Cu2ZnSiTeS3 (#8) by ML-DFT-r2SCAN -> mean lattice thermal conductivity with one isotope of each element at 300 K by the Boltzmann equation in r2SCAN 5.6 W/(m K)
Rb6Ca2Nb10CuWO34 (R3m), at 300 K by ML-DFT-r2SCAN -> isotopically pure lattice thermal conductivity 1.89 W/(m K)
Sm3TiMn2V3O19 (Fd-3), at 300 K by ML-DFT-r2SCAN -> isotopically pure lattice thermal conductivity 2.28 W/(m K)
BaSrLi8As4 (#4) by ML-DFT-r2SCAN -> mean lattice thermal conductivity with one isotope of each element at 300 K by the Boltzmann equation in r2SCAN 1.49 W/(m K)